amorphous Ni52Mg28Al16Si4 oxynitride with 13% N; ML-r²SCAN with HSE06's shift (remark: a learned potential made the glass; this method failed a lab check); estimated optical band gap E_g from the Tauc plot 3.7 eV